ML-r2SCAN+rVV10 gives 1L HfS₂ on a NbN(100) electrode a unrelaxed work of separation of 1.54 J/m².

ML-r2SCAN+rVV10 gives the KMgF₃(100)/CuInSe₂(103) interface (remark: this method failed a lab check) a work of separation of 0.36 J/m².